Machine-learning estimates, not calculations

ML-hybrid DFT (HSE06) run on β-Ga2O3 (space group C2/m), Ta on Ga's site next to Ta on Ga's site finished: association energy ((Ta_Ga–Ta_Ga)⁰ formed from Ta_Ga⁰ + Ta_Ga⁰, > 0 is attractive) = 0.44 eV
surrogate hybrid DFT (HSE06) run on monoclinic hafnium oxide (space group P2_1/c, monoclinic), N–F complex (N_i–F_i) finished: association energy (neutral pair from neutral constituents, > 0 is attractive) = 2.26 eV
estimated hybrid DFT (HSE06) run on wurtzite ZnO (space group P63mc), Hf on Zn's site next to a vacancy of Zn finished: association energy (Fermi energy at mid-gap, > 0 is attractive) = 2.23 eV
surrogate hybrid DFT (HSE06) run on IGZO (space group P2/m, monoclinic), Si–Ge complex (Si_Ga–Ge_Zn), ordered arrangement of the alloy atoms finished: association energy (Fermi energy at mid-gap, > 0 is attractive) = -0.62 eV
ML-estimated hybrid DFT (HSE06) run on tetragonal strontium titanate, W–Sc complex (W_Sr–Sc_Ti) finished: association energy (neutral pair from neutral constituents, > 0 is attractive) = 3.12 eV
surrogate hybrid DFT (HSE06) run on zinc-blende GaAs (space group F-43m), Li on Ga's site next to Te on As's site finished: association energy (Fermi energy at the valence band edge, > 0 is attractive) = 0.69 eV
surrogate hybrid DFT (HSE06) run on α-alumina (space group R-3c, rhombohedral), Nb–Mo complex (Nb_Al–Mo_Al) finished: association energy ((Mo_Al–Nb_Al)⁺ formed from Mo_Al⁰ + Nb_Al⁺, > 0 is attractive) = 0.71 eV
estimated hybrid DFT (HSE06) run on alpha-quartz GeO2 (space group P3121), Sn on Ge's site next to interstitial Cl finished: association energy (Fermi energy at mid-gap, > 0 is attractive) = 0.17 eV
ML-hybrid DFT (HSE06) run on α-quartz silica, Na–Na complex (Na_i–Na_i) finished: association energy ((Na_i–Na_i)²⁺ formed from Na_i⁺ + Na_i⁺, > 0 is attractive) = -1.08 eV
ML-hybrid DFT (HSE06) run on gallium nitride, Te–Li complex (Te_N–Li_Ga) finished: association energy ((Li_Ga–Te_N)²⁺ formed from Li_Ga⁰ + Te_N²⁺, > 0 is attractive) = 3.69 eV
estimated hybrid DFT (HSE06) run on aluminum nitride, Li–As complex (Li_Al–As_N) finished: association energy ((As_N–Li_Al)³⁺ formed from As_N²⁺ + Li_Al⁺, > 0 is attractive) = 5.17 eV
estimated hybrid DFT (HSE06) run on 3C-SiC (space group F-43m), Au on Si's site next to P on Si's site finished: association energy ((Au_Si–P_Si)⁻ formed from Au_Si²⁻ + P_Si⁺, > 0 is attractive) = 1.06 eV
estimated hybrid DFT (HSE06) run on cubic Y2O3 (space group Ia-3), Be on Y's site next to F on O's site finished: association energy ((Be_Y–F_O)²⁺ formed from Be_Y⁺ + F_O⁺, > 0 is attractive) = 0.5 eV
ML-predicted hybrid DFT (HSE06) run on magnesium oxide, Li–Cu complex (Li_Mg–Cu_Mg) finished: association energy (neutral pair from neutral constituents, > 0 is attractive) = 1.37 eV
estimated hybrid DFT (HSE06) run on zinc blende Si0.5Ge0.5, Sc–C complex (Sc_Si–C_Si), ordered arrangement of the alloy atoms finished: association energy (Fermi energy at the conduction band edge, > 0 is attractive) = 0.24 eV
estimated hybrid DFT (HSE06) run on cuprous oxide (space group Pn-3m, cubic), F–Ba complex (F_O–Ba_Cu) finished: association energy ((Ba_Cu–F_O)⁺ formed from Ba_Cu⁺ + F_O⁰, > 0 is attractive) = 0.62 eV
ML-hybrid DFT (HSE06) run on cubic scandium oxide (space group Ia-3, cubic), Sc–Ba complex (Sc_i–Ba_Sc) finished: association energy (neutral pair from neutral constituents, > 0 is attractive) = 4.88 eV
surrogate hybrid DFT (HSE06) run on ordered Hf0.5Zr0.5O2 (space group Pc, monoclinic), W–As complex (W_Hf–As_Zr), ordered arrangement of the alloy atoms finished: association energy (neutral pair from neutral constituents, > 0 is attractive) = 0.88 eV
estimated hybrid DFT (HSE06) run on 2H-molybdenum disulfide, Sr–In complex (Sr_Mo–In_Mo) finished: association energy (Fermi energy at the valence band edge, > 0 is attractive) = 0.88 eV
surrogate hybrid DFT (HSE06) run on CuAu-I ordered In0.5Ga0.5As (space group P-4m2, tetragonal), N–As complex (N_As–As_In), ordered arrangement of the alloy atoms finished: association energy ((As_In–N_As)⁺ formed from As_In⁺ + N_As⁰, > 0 is attractive) = 0.21 eV
estimated hybrid DFT (HSE06) run on bixbyite indium oxide, Cl–Sb complex (Cl_i–Sb_In) finished: association energy (neutral pair from neutral constituents, > 0 is attractive) = -0.36 eV
surrogate hybrid DFT (HSE06) run on germanium, Be–Be complex (Be_i–Be_i) finished: association energy ((Be_i–Be_i)²⁺ formed from Be_i⁰ + Be_i²⁺, > 0 is attractive) = 1.17 eV
ML-hybrid DFT (HSE06) run on indium phosphide, Sc–Be complex (Sc_In–Be_In) finished: association energy (neutral pair from neutral constituents, > 0 is attractive) = -0.01 eV
surrogate hybrid DFT (HSE06) run on diamond cubic Si (space group Fd-3m), interstitial Cu next to interstitial O finished: association energy ((Cu_i–O_i)⁺ formed from Cu_i⁺ + O_i⁰, > 0 is attractive) = 0.28 eV
ML-hybrid DFT (HSE06) run on h-BN (space group P63/mmc), La on B's site next to interstitial Cl finished: association energy ((La_B–Cl_i)⁰ formed from La_B⁰ + Cl_i⁰, > 0 is attractive) = 1.46 eV
surrogate hybrid DFT (HSE06) run on HfSiO4 (space group I41/amd), C on Hf's site next to In on Hf's site finished: association energy ((C_Hf–In_Hf)⁻ formed from C_Hf⁰ + In_Hf⁻, > 0 is attractive) = 0.23 eV
ML-estimated hybrid DFT (HSE06) run on ceria (CeO2) (space group Fm-3m, cubic), Se–La complex (Se_O–La_Ce) finished: association energy ((La_Ce–Se_O)⁻ formed from La_Ce⁻ + Se_O⁰, > 0 is attractive) = 0.36 eV
ML-hybrid DFT (HSE06) run on tungstenite (tungsten disulfide) (space group P6_3/mmc, hexagonal), H–Be complex (H_i–Be_i) finished: association energy (neutral pair from neutral constituents, > 0 is attractive) = 1.45 eV
ML-hybrid DFT (HSE06) run on diamond (carbon), Si–Mo complex (Si_C–Mo_C) finished: association energy ((Mo_C–Si_C)⁺ formed from Mo_C⁺ + Si_C⁰, > 0 is attractive) = -0.86 eV
surrogate hybrid DFT (HSE06) run on monoclinic zirconia (space group P2_1/c, monoclinic), Sb–Nb complex (Sb_Zr–Nb_Zr) finished: association energy ((Nb_Zr–Sb_Zr)²⁻ formed from Nb_Zr⁻ + Sb_Zr⁻, > 0 is attractive) = -0.07 eV
surrogate hybrid DFT (HSE06) run on rutile TiO2 (space group P42/mnm), Ga on Ti's site next to interstitial C finished: association energy ((Ga_Ti–C_i)⁻ formed from Ga_Ti⁻ + C_i⁰, > 0 is attractive) = 0.32 eV
surrogate hybrid DFT (HSE06) run on beta-silicon nitride, silicon–nitrogen divacancy (V_Si–V_N) finished: association energy (Fermi energy at the conduction band edge, > 0 is attractive) = -1.48 eV